Neural-network predictions for possibly hypothetical materials (not simulated directly)

| Crystal | Symmetry | Method | Real part of the refractive index at 589 nm with the electric field perpendicular to c |
|---|---|---|---|
| RaBiTe2F | P4/nmm | ML-r2SCAN+rVV10 shifted to the HSE06 gap | 2.79 |
| Zn2InSbO6 | R3 | ML-r2SCAN shifted to the HSE06 gap | 2.03 |
| Ba10(PSe4)6S | P-3 | ML-r2SCAN shifted to the HSE06 gap | 2.65 |
| Tl2SrTe2 | R-3m | ML-r2SCAN+rVV10 shifted to the HSE06 gap | 3.54 |
| SnGe4O9 | P321 | ML-r2SCAN shifted to the HSE06 gap | 1.91 |
| YIn3C2S2 | P3m1 | ML-r2SCAN shifted to the HSE06 gap | 3.19 |
| Sn2Bi2Se2S3 | P-3m1 | ML-r2SCAN shifted to the HSE06 gap+SOC | 4.68 |
| SrCa2As6Ru3O24 | P-3 | ML-r2SCAN shifted to the HSE06 gap | 2.12 |
| C8H8Cl2MnN4 | I4122 | ML-r2SCAN+rVV10 shifted to the HSE06 gap | 1.74 |
| K2SnCl6 | P-3m1 | ML-r2SCAN shifted to the HSE06 gap | 1.77 |
| CoAl2Se4 | P-42m | ML-r2SCAN+rVV10 shifted to the HSE06 gap | 2.49 |
| RbTl2Fe3F12 | R-3m | ML-r2SCAN shifted to the HSE06 gap | 1.63 |
| BiFeV2O8 | P-3m1 | ML-r2SCAN shifted to the HSE06 gap+SOC | 2.33 |
| Ag3BiS3 | R3c | ML-r2SCAN shifted to the HSE06 gap | 3.26 |
| Cs2TlBr3 | R32 | ML-r2SCAN+rVV10 shifted to the HSE06 gap | 1.81 |
| Cs3KOs2O8 | P-3m1 | ML-r2SCAN shifted to the HSE06 gap | 1.89 |
| FeTaO4 | I-4m2 | ML-r2SCAN+U shifted to the HSE06 gap | 2.24 |
| Cs3CeNb2O8 | P-3m1 | ML-r2SCAN+U shifted to the HSE06 gap | 1.77 |
| Rb4UO5 | I4/m | ML-r2SCAN shifted to the HSE06 gap | 1.81 |
| SrLaInO4 | I4mm | ML-r2SCAN+U shifted to the HSE06 gap | 1.99 |
| Rb3CuBr5 | I4/mcm | ML-r2SCAN+U+rVV10 shifted to the HSE06 gap | 1.73 |
| Ra5V3O12F | P63/m | ML-r2SCAN shifted to the HSE06 gap | 1.89 |
| CeW2O8 | P-3m1 | ML-r2SCAN+rVV10 shifted to the HSE06 gap | 2.09 |
| InNaF4 | P31 | ML-r2SCAN shifted to the HSE06 gap | 1.47 |